## C6H8BrNO [P21/c], (101) surface, from the bulk band edges
ML-r2SCAN results
ionization potential (IP): 6.08 eV